formula & space group & method & density [g/cm³] \\
\hline
NiSe$_{18}$Zn$_{18}$ & P3m1, trigonal & ML-HSE06 hybrid DFT & 5.24 \\